Calculated results with some random noise added

At the approximate HSE06 hybrid DFT level, Ca on Hf's site next to La on Hf's site in monoclinic HfO2 in P21/c (remark: the host may rearrange around Ca_Hf–La_Hf(-1)) shows a trap level Et − Ev (1−/3−) of 1.81 eV.